In place of calculations or measurements, all entries below give a machine-learned model's estimate of what the named method would yield. Some random noise has been added.

Our ML-predicted HSE06 estimate of the interstitial trapping energy for the C_i defect added to a vacant site bordered by four Be in substitutional positions in Si (remark: all defects neutral) is about 1.8 eV.
Modelling substitutional As at the plane of contact between PtSi (MnP type) and Ge(111) (remark: an idealized interface) with ML-predicted r2SCAN, one finds that the minimum segregation energy (interface minus semiconductor interior, at the most favourable site) is -0.7 eV.
Checked the ML-predicted HSE06 binding energy (separated minus paired, all defects neutral) for a defect pair in monolayer MoS2 with Re substituting for Mo next to the Sc-on-Mo substitution and got 1.3 eV.
For a complex of the Zr-on-Al substitution and the Se_O substitutional defect at nearest-neighbour separation in α-Al2O3 (remark: all defects neutral), ML-predicted HSE06 gives the defect-pair binding energy as about -0.49 eV.
For the cluster binding energy (isolated neutral vacancy and dopants minus the neutral cluster) for a dopant-vacancy complex of composition Ga2BeV in Ge, the ML-predicted HSE06 value is 2.0 eV.
Evaluating the work of separation (relaxed separated slabs minus the joined interface, per unit area, with the impurity on its preferred side) for an overlayer of Pb(111) on B-ended VB2(0001) (aluminium diboride structure) with N at a coverage of 0.43 ML at the buried interface (remark: this method has passed no lab check, and failed one on pairs that react) with ML-predicted r2SCAN+rVV10 gives about 1.1 J/m2.
This section concerns In(101) deposited over 4.6 Mn atoms per square nanometre on TaN(110) (rock salt structure) (remark: this method has passed no lab check, and failed one on pairs that react), whose relaxed work of adhesion in ML-predicted r2SCAN+rVV10 is 2.5 J/m².
Property: binding energy (cost of moving the two defects far apart, all species neutral); system: Sc occupying one Ca site next to Pt occupying one Ca site in fluorite CaF2; ML-predicted HSE06 value: 1.81 eV.
Going by ML-predicted HSE06, the interstitial binding energy (relative to the existing neutral cluster and a distant neutral interstitial, positive if bound) for an interstitial Nb atom trapped by a dopant-vacancy complex of composition SV in Si (Fd-3m) should be 2.69 eV.
Based on ML-predicted r2SCAN, the segregation energy (negative when the best interface site is more stable than a site inside the semiconductor) for Ni at an interstitial site at the interface between Mo3Ga and Si(001) (remark: an idealized interface) is estimated at about -1.8 eV.
Based on ML-predicted HSE06, the binding energy (neutral pair relative to its separate neutral parts, positive if bound) for the 1NN complex of Hf occupying one B site with Ga substituting for B in cubic BN is estimated at about 0.5 eV.
The ML-predicted HSE06 result for the defect-pair binding energy of the nearest-neighbour pair of an extra Pt atom between lattice sites and the W_i defect in silicon (remark: all defects neutral) is about 1.2 eV.
Within ML-predicted r2SCAN, the interfacial segregation energy for the Se_Si substitutional defect located at the Si(001)/HfH2 (relaxed from COD 2310961) boundary (remark: an idealized interface) comes to -1.82 eV.
The ML-predicted r2SCAN value of the relaxed separation energy per unit area for Ta(110) in contact with rock salt-type TiN(001) across an interface containing 5.6e14 Cl atoms per square centimetre (remark: not checked against measurements) is 0.1 J/m2.
ML-predicted r2SCAN+rVV10 relaxed work of separation for the Li(110)/Si3N4(0001) (α-silicon nitride structure) junction incorporating O impurities at 8.7e14 cm⁻² (remark: this method failed its lab check): 0.8 J/m2.
The value we adopt for the ML-predicted r2SCAN+rVV10 relaxed separation energy per unit area of Pb(111) in contact with Zr-ended 211 MAX-type Zr2SnC(0001) across an interface containing 1.14 ML of H (remark: this method has passed no lab check, and failed one on pairs that react) is about 0.67 J/m2.
The impurity-modified work of separation for Ni(001) deposited over a sheet density of 6.5e14 N atoms per cm² on rutile-type TiO2(110) (remark: not checked against measurements), according to ML-predicted r2SCAN, is 0.0 J/m2.
For reference, the ML-predicted r2SCAN+rVV10 work of separation for an overlayer of Ni(111) on cubic perovskite-type KTaO3(110) with B at an areal density of 13.4 nm^-2 at the buried interface (remark: this method failed a lab check: a work of adhesion's change between two substrates) is 1.88 J/m².
